Machine-learning estimates, not calculations

formula & functional & remark & work of separation [J/m²] \\
\hline
body-centered cubic Mo(100)/tetragonal BaWO4(001) interface & ML-estimated r²SCAN+rVV10 & this method failed a lab check: work of separation & 1.59 \\
tetragonal MoB(001)/cubic LaSb(100) interface & ML-estimated r²SCAN+rVV10 & - & 1.87 \\
Pb(111) on Ti-ended Ti3AlC2(0001) (312 MAX structure) & ML-estimated r²SCAN+rVV10 & this method has passed no lab check, and failed one on pairs that react & 2.69 \\
tetragonal NbRu(101)/trigonal GeO2(10-11) interface & ML-estimated r²SCAN+rVV10 & this method failed a lab check: work of separation & 3.08 \\
Co2Si-type Ni2Ge(100)/hexagonal MnAs(10-10) interface & ML-estimated r²SCAN+rVV10 & - & 1.9 \\
tetragonal W2B(101)/MAX-phase Ti2GaN(10-11) interface & ML-estimated r²SCAN+rVV10 & - & 3.82 \\
hexagonal Tb(0001)/cubic SrSe(100) interface & ML-estimated r²SCAN+rVV10 & this method failed a lab check: work of separation & 0.81 \\
trigonal MgBe2N2(0001)/hexagonal MoSe2(0001) interface & ML-estimated r²SCAN+rVV10 & - & 0.36 \\
hexagonal PdTe(10-10)/Fe2P-type Pd2Si(0001) interface & ML-estimated r²SCAN+rVV10 & - & 1.76 \\
hexagonal Mo2GaC(0001)/hexagonal PtSn(10-10) interface & ML-estimated r²SCAN+rVV10 & - & 3.04 \\
cubic YSb(100)/cubic BP(100) interface & ML-estimated r²SCAN+rVV10 & this method failed a lab check: work of separation & 1.95 \\
tetragonal Hf3Si2(100)/B1 CdO(100) interface & ML-estimated r²SCAN+rVV10 & this method failed a lab check: work of separation & 3.15 \\